Machine-learning estimates, not calculations

| Formula | Theory | Work of separation per unit area [J m-2] |
|---|---|---|
| F-43m BAs(110) on Pnma SrCaGe(100) | ML-r²SCAN+rVV10 | 0.91 |
| Ge4As2Te7(0001) covered by cubic CdS(111)B | ML-r²SCAN+rVV10 | 0.37 |
| Ta(100) covered by MoC(11-20) | ML-r²SCAN+rVV10 | 4.89 |
| Ag2BaS2(0001) covered by KAgO(101) | ML-r²SCAN+rVV10 | 0.67 |